Machine-learning estimates, not calculations

ML-predicted r²SCAN+rVV10 run on film of α-W(100) on zircon-type ZrSiO4(110) (remark: this method failed a lab check: work of separation) finished: work of separation = 1.88 J m-2
ML-predicted r²SCAN+rVV10 run on Fe(110) on LiTaO3(10−10) (lithium niobate structure) (remark: this method failed a lab check: a work of adhesion's change between two substrates) finished: work of separation = 1.51 J m-2
ML-predicted r²SCAN+rVV10 run on film of hexagonal Co(0001) on rhombohedral AgScO2(0001) (remark: this method failed a lab check: work of separation) finished: work of separation = 1.81 J m-2
ML-predicted r²SCAN+rVV10 run on film of orthorhombic CoGe2(201) on CsCl-type TlCl(100) (remark: this method failed a lab check: work of separation) finished: work of separation = 0.39 J m-2
ML-predicted r²SCAN+rVV10 run on Imma BaAg2(011) on Pm-3m Ti3AlC(111) finished: work of separation = 1.9 J m-2
ML-predicted r²SCAN+rVV10 run on film of cubic HfRu(110) on trigonal CaMg2Bi2(0001) (remark: this method failed a lab check: work of separation) finished: work of separation = 1.79 J m-2
ML-predicted r²SCAN+rVV10 run on film of tetragonal HfSiS(001) on marcasite-type CuSe2(101) finished: work of separation = 0.3 J m-2
ML-predicted r²SCAN+rVV10 run on film of cubic HoTl(110) on rhombohedral GeSb2Te4(0001) (remark: this method failed a lab check: work of separation) finished: work of separation = 1.18 J m-2
ML-predicted r²SCAN+rVV10 run on film of cubic ScPtSb(110) on rhombohedral LaAlO3(10-14) finished: work of separation = 1.26 J m-2
ML-predicted r²SCAN+rVV10 run on film of orthorhombic BaCeO3(010) on rock-salt MgO(100) finished: work of separation = 0.68 J m-2
ML-predicted r²SCAN+rVV10 run on TaC(110) (rock salt type) with a K(110) overlayer (remark: this method has passed no lab check, and failed one on pairs that react) finished: work of separation = 1.33 J m-2
ML-predicted r²SCAN+rVV10 run on film of L12 VIr3(111) on monoclinic ZnSiO3(100) (remark: this method failed a lab check: work of separation) finished: work of separation = 1.75 J m-2